Properties predicted by machine learning (not calculations)

1. Cd4O3Se [Pmn21, No. 31]: ML-r²SCAN electronic dielectric constant 6.84
2. LaN2 [Immm, No. 71]: ML-r²SCAN, quasi-harmonic to first order mean linear thermal expansion coefficient at room temperature from r2SCAN 11.4 ppm/°C
3. glassy 37Ga2O3·37ZrO2·21.9SiO2·4.1TeO2: ML-r²SCAN+rVV10 (remark: a learned potential made the glass) density 4.73 g/cm3
4. BaAl8Si2Ge [P-4m2]: ML-GGA-PBEsol incompressibility 66 GPa
5. CsTaB2O6 [Pmn21, No. 31], Si_B: ML-DD-RSH-CAM (remark: further charges may be stable) (0/-1) defect level above the top of the valence band 4.92 eV
6. BiGaO2 [P1, No. 1]: ML-r²SCAN G 33.5 GPa
7. W9Si5 [Im-3m, No. 229]: ML-r²SCAN electron-phonon resistivity at 300 K 45.8 μΩ-cm
8. β-Al1.25In0.5Ga0.25O3/β-Al0.75In0.25GaO3, coherently strained to (001)-oriented β-Ga2O3: an ML model of a dielectric-dependent hybrid + SOC (remark: this method failed a lab check) conduction band lineup (β-Al0.75In0.25GaO3 measured from β-Al1.25In0.5Ga0.25O3) 0.00 eV
9. Ag2Ni12P7 [P-6, No. 174], one nickel and one silver atom with their lattice sites swapped, charge: 0: ML-r²SCAN E_f (close antisite pair) 0.86 eV
10. glassy Si46B15C11N28 (mass density 2.393 g cm⁻³): ML-r²SCAN+rVV10 (remark: a learned potential made the glass) modulus of elasticity 164 GPa
11. Sc(OH)3 [P63/m, No. 176]: ML-HSE electronic dielectric constant 3.06
12. Cd3Hg23H25N4ClO11 [P1, No. 1]: ML-r²SCAN+rVV10 G 7.1 GPa
13. Sr4CaSnPb [P21/m], (100) surface: ML-r²SCAN E_vac − EF 2.39 eV
14. Fd-3m PrMg2(100) on P-3m1 ZrS2(0001): ML-r²SCAN+rVV10 with HSE06 band edges (remark: this method failed a lab check; 4f levels left out) Ec − EF at the interface 0.19 eV
15. Ba4Bi2S7 [R-3m, No. 166], (0001)-oriented surface: ML-r²SCAN surface energy per unit area 0.11 J m-2
16. GeAs2 [Pbam, No. 55], Fe_i: an ML model of the study of a defect (r²SCAN+rVV10, against HSE06's band edges) (remark: further charges may be stable) defect formation enthalpy at mid-gap EF under the growth conditions most favourable to the defect 2.17 eV